Predictions of a model fitted to DFT for known or invented materials.

Compound; Symmetry; Theory; Remark; Result
Al2Ga2SiGeO10; Pnma; ML-r2SCAN+U; -; conduction-band effective mass 0.40 m₀
Yb on CdS(0001); -; ML-r2SCAN; -; interface energy -4.73 J/m^2
film of P6_3/mmc MoTe2 (0001) on C2/m NaSb2 (100); -; ML-r2SCAN+rVV10; this method failed a lab check; work per unit area to separate the interface into two free surfaces 0.29 J/m^2
Fd-3m La2Hf2O7 (110) grown on Ia-3 La2O3 (110); -; ML-r2SCAN+rVV10 with HSE06 band edges; -; valence band step from the substrate to the film -0.48 eV
monolayer Sb2Te3 on Mg(10-10); -; ML-r2SCAN+rVV10; -; unrelaxed interfacial cleavage energy 0.82 J/m^2
Mg3Al2Cr6Mo2Pt3O24; R-3; ML-r2SCAN; without LO-TO splitting; top zone-centre optical mode 753 cm^-1
Pm-3m Pd3Sn(111) on I-42d MgSiAs2(101); -; ML-r2SCAN+rVV10 with HSE06 band edges; this method failed a lab check; Schottky barrier height for electrons 0.95 eV
Pt3Sr2O8; R-3m, rhombohedral; ML-r2SCAN; -; ion-clamped dielectric constant 5.31
Ga0.4375In0.5625As–Al0.6875Ga0.3125As0.375Sb0.625 heterointerface on a (001) InP substrate; -; ML-HSE06+SOC; this method failed a lab check; valence band step from the second layer to the first layer -0.24 eV
Ni2Cu2SrF12; Pn-3, cubic; ML-r2SCAN+U; -; estimated band gap 1.09 eV
Ti2MoGe; P4/mmm; ML-r2SCAN; -; ħω_p 3.77 eV
YPd4Au; P6/mmm; ML-r2SCAN; -; compression modulus 145 GPa